ML estimates for known or invented materials (not simulated directly).

At the ML-r2SCAN+U level, VSnBaF₆ (space group P1, triclinic) shows a heat of formation of -3.18 eV atom⁻¹.

At the ML-r2SCAN+rVV10 with HSE06 band edges level, Fm-3m PbS(110) on R-3m BaNiF6(10-10) shows a VBO (PbS relative to BaNiF₆) of 3.64 eV.

According to an ML model of the study of adsorption in HSE06+D4 (starting from r2SCAN+rVV10's structures), a Na₂P₃(101) slab (space group P2₁, monoclinic) has an adsorption energy E_ads of CO calculated using HSE06 with the D4 dispersion correction of -0.33 eV.

At the ML-r2SCAN meta-GGA level, a MgCu₂GeO₄(11-1) slab (space group C2/c, monoclinic) shows an E_surf of 0.94 J/m2.

At the ML-r2SCAN meta-GGA level, amorphous Te49Y37Ta14 oxynitride with 30% N (remark: a learned potential made the glass) shows an estimated band gap including tail states of 2.29 eV.

According to ML-r2SCAN meta-GGA, LaSiScAlOx glass (La:Si:Sc:Al = 35:28:25:12) (remark: a learned potential made the glass) has an estimated band gap including tail states of 4.37 eV.

According to ML-r2SCAN meta-GGA, a RuIr₃Sr(100) slab (space group I4mm, tetragonal) has an E_surf of 1.68 J/m2.

According to ML-r2SCAN meta-GGA, a Ni₂MoNb₂(211) slab (space group P4/mbm, tetragonal) has a vacuum work function of 4.25 eV.

At the ML-HSE06 + spin-orbit coupling level, In0.0625Ga0.9375As0.9375P0.0625/In0.125Ga0.875As0.6875Sb0.3125 on InP(001) (remark: this method failed a lab check) shows a VBO (In₀.₀₆₂₅Ga₀.₉₃₇₅As₀.₉₃₇₅P₀.₀₆₂₅ relative to In₀.₁₂₅Ga₀.₈₇₅As₀.₆₈₇₅Sb₀.₃₁₂₅) of -0.16 eV.

At the ML-r2SCAN with HSE06 band edges level, CrSi on Si(001), with segregated Al (remark: this method failed a lab check) shows a φBn of 0.59 eV.

According to an ML model of a dielectric-dependent hybrid + spin-orbit coupling, CaZrO3/BiAl0.25Sc0.75O3 on LaScO3(001) (remark: this method failed a lab check) has a CBO (BiAl₀.₂₅Sc₀.₇₅O₃ relative to CaZrO₃) of -1.49 eV.

According to ML-HSE06 hybrid DFT, Zn₄SbSe₂F (space group P-1, triclinic) has an estimated band gap Eg of 0.98 eV.